junction between K$_{0.5}$Na$_{0.5}$TaO$_3$ and CaSnO$_3$ grown on GdScO$_3$(001); an ML model of a dielectric-dependent hybrid + SOC (remark: this method failed a lab check); valence band offset (K$_{0.5}$Na$_{0.5}$TaO$_3$ relative to CaSnO$_3$) 0.6 eV
β-Al1.25In0.25Ga0.5O3/β-AlIn0.5Ga0.5O3 on β-Ga2O3(−201); an ML model of a dielectric-dependent hybrid + SOC (remark: this method failed a lab check); valence band offset (β-Al$_{1.25}$In$_{0.25}$Ga$_{0.5}$O$_3$ relative to β-AlIn$_{0.5}$Ga$_{0.5}$O$_3$) -0.4 eV
β-Ga2O3/β-Al1.5Ga0.5O3 on β-Al1.5Ga0.5O3(001); an ML model of a dielectric-dependent hybrid + SOC (remark: this method failed a lab check); valence band offset (β-Ga$_2$O$_3$ relative to β-Al$_{1.5}$Ga$_{0.5}$O$_3$) 0.3 eV
junction between BaTiO$_3$ and CaHf$_{0.5}$Sn$_{0.5}$O$_3$ grown on BaTiO$_3$(001); an ML model of a dielectric-dependent hybrid + SOC (remark: this method failed a lab check); valence band offset (BaTiO$_3$ relative to CaHf$_{0.5}$Sn$_{0.5}$O$_3$) 1.0 eV
junction between AgNbO$_3$ and AgTaO$_3$ grown on SrTiO$_3$(001); an ML model of a dielectric-dependent hybrid + SOC (remark: this method failed a lab check); valence band offset (AgNbO$_3$ relative to AgTaO$_3$) 0.3 eV
junction between β-Al$_{0.75}$Ga$_{1.25}$O$_3$ and β-Al$_{1.5}$In$_{0.5}$O$_3$ grown on β-Al$_{0.25}$Ga$_{1.75}$O$_3$($\bar{2}$01); an ML model of a dielectric-dependent hybrid + SOC (remark: this method failed a lab check); valence band offset (β-Al$_{0.75}$Ga$_{1.25}$O$_3$ relative to β-Al$_{1.5}$In$_{0.5}$O$_3$) -0.1 eV
junction between β-Al$_{0.5}$In$_{0.5}$GaO$_3$ and β-Ga$_2$O$_3$ grown on β-Ga$_2$O$_3$($\bar{2}$01); an ML model of a dielectric-dependent hybrid + SOC (remark: this method failed a lab check); valence band offset (β-Al$_{0.5}$In$_{0.5}$GaO$_3$ relative to β-Ga$_2$O$_3$) 0.4 eV
β-Al0.75In0.5Ga0.75O3/β-Al0.5Ga1.5O3 on β-Al1.25In0.25Ga0.5O3(010); an ML model of a dielectric-dependent hybrid + SOC (remark: this method failed a lab check); valence band offset (β-Al$_{0.75}$In$_{0.5}$Ga$_{0.75}$O$_3$ relative to β-Al$_{0.5}$Ga$_{1.5}$O$_3$) 0.0 eV
junction between Sr$_{0.5}$Pb$_{0.5}$HfO$_3$ and Sr$_{0.5}$Pb$_{0.5}$TiO$_3$ grown on Sr$_{0.5}$Pb$_{0.5}$TiO$_3$(001); an ML model of a dielectric-dependent hybrid + SOC (remark: this method failed a lab check); valence band offset (Sr$_{0.5}$Pb$_{0.5}$HfO$_3$ relative to Sr$_{0.5}$Pb$_{0.5}$TiO$_3$) -0.1 eV
junction between β-AlScO$_3$ and β-Al$_{1.25}$Ga$_{0.75}$O$_3$ grown on β-Ga$_2$O$_3$(010); an ML model of a dielectric-dependent hybrid + SOC (remark: this method failed a lab check); valence band offset (β-AlScO$_3$ relative to β-Al$_{1.25}$Ga$_{0.75}$O$_3$) 0.1 eV
junction between Ba$_{0.5}$Sr$_{0.5}$Hf$_{0.5}$Ti$_{0.5}$O$_3$ and NaTaO$_3$ grown on SrTiO$_3$(001); an ML model of a dielectric-dependent hybrid + SOC (remark: this method failed a lab check); valence band offset (Ba$_{0.5}$Sr$_{0.5}$Hf$_{0.5}$Ti$_{0.5}$O$_3$ relative to NaTaO$_3$) 0.2 eV
junction between β-In$_{0.25}$Ga$_{1.75}$O$_3$ and β-Al$_{1.5}$In$_{0.5}$O$_3$ grown on β-In$_{0.25}$Ga$_{1.75}$O$_3$(010); an ML model of a dielectric-dependent hybrid + SOC (remark: this method failed a lab check); valence band offset (β-In$_{0.25}$Ga$_{1.75}$O$_3$ relative to β-Al$_{1.5}$In$_{0.5}$O$_3$) 0.2 eV
junction between BaHf$_{0.5}$Ge$_{0.5}$O$_3$ and Ca$_{0.5}$Pb$_{0.5}$Sn$_{0.5}$Ti$_{0.5}$O$_3$ grown on SrZr$_{0.25}$Ti$_{0.75}$O$_3$(001); an ML model of a dielectric-dependent hybrid + SOC (remark: this method failed a lab check); valence band offset (BaHf$_{0.5}$Ge$_{0.5}$O$_3$ relative to Ca$_{0.5}$Pb$_{0.5}$Sn$_{0.5}$Ti$_{0.5}$O$_3$) -1.4 eV
junction between BiGaO$_3$ and PbHfO$_3$ grown on SrZr$_{0.25}$Sn$_{0.75}$O$_3$(001); an ML model of a dielectric-dependent hybrid + SOC (remark: this method failed a lab check); valence band offset (BiGaO$_3$ relative to PbHfO$_3$) 0.0 eV
junction between β-Al$_{0.75}$Ga$_{1.25}$O$_3$ and β-AlGaO$_3$ grown on β-Ga$_2$O$_3$(010); an ML model of a dielectric-dependent hybrid + SOC (remark: this method failed a lab check); valence band offset (β-Al$_{0.75}$Ga$_{1.25}$O$_3$ relative to β-AlGaO$_3$) 0.0 eV
junction between YLuO$_3$ and K$_{0.5}$Ag$_{0.5}$Ta$_{0.25}$Nb$_{0.75}$O$_3$ grown on BaTiO$_3$(001); an ML model of a dielectric-dependent hybrid + SOC (remark: this method failed a lab check); valence band offset (YLuO$_3$ relative to K$_{0.5}$Ag$_{0.5}$Ta$_{0.25}$Nb$_{0.75}$O$_3$) 0.0 eV